Approximate values from a learned model.

When the Si₀.₅Ge₀.₄₃₇₅Sn₀.₀₆₂₅–Si₀.₈₇₅Sn₀.₁₂₅ heterointerface on a (001) Si₀.₇₅Ge₀.₂₅ substrate is calculated with ML-HSE06 + spin-orbit coupling (remark: this method failed a lab check), the conduction band step from Si₀.₅Ge₀.₄₃₇₅Sn₀.₀₆₂₅ to Si₀.₈₇₅Sn₀.₁₂₅ is -0.17 eV.
When the MgS₀.₅Se₀.₅–Cd₀.₈₁₂₅Mg₀.₁₈₇₅S heterointerface on a (001) GaAs substrate is calculated with ML-HSE06 + spin-orbit coupling (remark: this method failed a lab check), the conduction band step from MgS₀.₅Se₀.₅ to Cd₀.₈₁₂₅Mg₀.₁₈₇₅S is -1.12 eV.
We ran ML-HSE06 + spin-orbit coupling on Al0.125Ga0.875As/In0.5625Al0.4375As on Ge(110) (remark: this method failed a lab check) and found that its conduction band step from Al₀.₁₂₅Ga₀.₈₇₅As to In₀.₅₆₂₅Al₀.₄₃₇₅As is -0.14 eV.
We ran ML-HSE06 + spin-orbit coupling on the Si₀.₇₅Ge₀.₁₅₆₂₅Co₀.₀₉₃₇₅–Si₀.₀₆₂₅Ge₀.₉₃₇₅ heterointerface on a (110) GaAs substrate (remark: this method failed a lab check) and found that its conduction band step from Si₀.₇₅Ge₀.₁₅₆₂₅Co₀.₀₉₃₇₅ to Si₀.₀₆₂₅Ge₀.₉₃₇₅ is 0.31 eV.
When the In₀.₉₃₇₅Al₀.₀₆₂₅As₀.₈₇₅Sb₀.₁₂₅–In₀.₁₂₅Ga₀.₈₇₅Sb heterointerface on a (001) InP substrate is calculated with ML-HSE06 + spin-orbit coupling (remark: this method failed a lab check), the conduction band step from In₀.₉₃₇₅Al₀.₀₆₂₅As₀.₈₇₅Sb₀.₁₂₅ to In₀.₁₂₅Ga₀.₈₇₅Sb is 0.85 eV.
We ran ML-HSE06 + spin-orbit coupling on the GaAs₀.₁₈₇₅Sb₀.₈₁₂₅–In₀.₉₃₇₅Al₀.₀₆₂₅As heterointerface on a (001) InAs substrate (remark: this method failed a lab check) and found that its conduction band step from GaAs₀.₁₈₇₅Sb₀.₈₁₂₅ to In₀.₉₃₇₅Al₀.₀₆₂₅As is -0.58 eV.
When the In₀.₂₅Ga₀.₇₅As₀.₀₆₂₅P₀.₉₃₇₅–In₀.₁₂₅Ga₀.₈₇₅As heterointerface on a (001) GaAs substrate is calculated with ML-HSE06 + spin-orbit coupling (remark: this method failed a lab check), the conduction band step from In₀.₂₅Ga₀.₇₅As₀.₀₆₂₅P₀.₉₃₇₅ to In₀.₁₂₅Ga₀.₈₇₅As is -0.40 eV.
When the In₀.₈₁₂₅Ga₀.₁₈₇₅P–AlAs₀.₃₇₅Sb₀.₆₂₅ heterointerface on a (001) AlAs₀.₃₇₅Sb₀.₆₂₅ substrate is calculated with ML-HSE06 + spin-orbit coupling (remark: this method failed a lab check), the conduction band step from In₀.₈₁₂₅Ga₀.₁₈₇₅P to AlAs₀.₃₇₅Sb₀.₆₂₅ is 0.69 eV.
We ran ML-HSE06 + spin-orbit coupling on the In₀.₅Al₀.₅As₀.₇₅Sb₀.₂₅–InAs₀.₃₁₂₅P₀.₆₈₇₅ heterointerface on a (001) In₀.₆₈₇₅Ga₀.₃₁₂₅Sb substrate (remark: this method failed a lab check) and found that its conduction band step from In₀.₅Al₀.₅As₀.₇₅Sb₀.₂₅ to InAs₀.₃₁₂₅P₀.₆₈₇₅ is -0.32 eV.
When the ZnS₀.₇₅Se₀.₂₅–Al₀.₃₇₅Ga₀.₆₂₅As heterointerface on a (001) In₀.₀₆₂₅Al₀.₉₃₇₅P substrate is calculated with ML-HSE06 + spin-orbit coupling (remark: this method failed a lab check), the conduction band step from ZnS₀.₇₅Se₀.₂₅ to Al₀.₃₇₅Ga₀.₆₂₅As is 0.10 eV.
We ran ML-HSE06 + spin-orbit coupling on the In₀.₄₃₇₅Ga₀.₅₆₂₅As₀.₆₂₅P₀.₃₇₅–Al₀.₈₇₅Ga₀.₁₂₅As₀.₈₇₅P₀.₁₂₅ heterointerface on a (001) GaAs₀.₈₇₅Sb₀.₁₂₅ substrate (remark: this method failed a lab check) and found that its conduction band step from In₀.₄₃₇₅Ga₀.₅₆₂₅As₀.₆₂₅P₀.₃₇₅ to Al₀.₈₇₅Ga₀.₁₂₅As₀.₈₇₅P₀.₁₂₅ is 0.29 eV.
We ran ML-HSE06 + spin-orbit coupling on the In₀.₅Ga₀.₅As–In₀.₅Al₀.₅As₀.₉₃₇₅Sb₀.₀₆₂₅ heterointerface on a (001) InP substrate (remark: this method failed a lab check) and found that its conduction band step from In₀.₅Ga₀.₅As to In₀.₅Al₀.₅As₀.₉₃₇₅Sb₀.₀₆₂₅ is 0.47 eV.
When Hg0.375Zn0.625S0.3125Se0.6875/AlAs0.3125Sb0.6875 on In0.125Ga0.875As(001) is calculated with ML-HSE06 + spin-orbit coupling (remark: this method failed a lab check), the conduction band step from Hg₀.₃₇₅Zn₀.₆₂₅S₀.₃₁₂₅Se₀.₆₈₇₅ to AlAs₀.₃₁₂₅Sb₀.₆₈₇₅ is 0.77 eV.
When In0.3125Ga0.6875As0.75Sb0.25/In0.625Al0.1875Ga0.1875As on InP(001) is calculated with ML-HSE06 + spin-orbit coupling (remark: this method failed a lab check), the conduction band step from In₀.₃₁₂₅Ga₀.₆₈₇₅As₀.₇₅Sb₀.₂₅ to In₀.₆₂₅Al₀.₁₈₇₅Ga₀.₁₈₇₅As is 0.00 eV.
We ran ML-HSE06 + spin-orbit coupling on the In₀.₀₆₂₅Ga₀.₉₃₇₅As₀.₅P₀.₅–GaAs₀.₆₈₇₅Sb₀.₃₁₂₅ heterointerface on a (001) InP substrate (remark: this method failed a lab check) and found that its conduction band step from In₀.₀₆₂₅Ga₀.₉₃₇₅As₀.₅P₀.₅ to GaAs₀.₆₈₇₅Sb₀.₃₁₂₅ is -0.10 eV.
We ran ML-HSE06 + spin-orbit coupling on the AlAs₀.₄₃₇₅P₀.₅₆₂₅–Al₀.₁₂₅Ga₀.₈₇₅As₀.₇₅Sb₀.₂₅ heterointerface on a (001) In₀.₈₇₅Al₀.₁₂₅As substrate (remark: this method failed a lab check) and found that its conduction band step from AlAs₀.₄₃₇₅P₀.₅₆₂₅ to Al₀.₁₂₅Ga₀.₈₇₅As₀.₇₅Sb₀.₂₅ is -0.06 eV.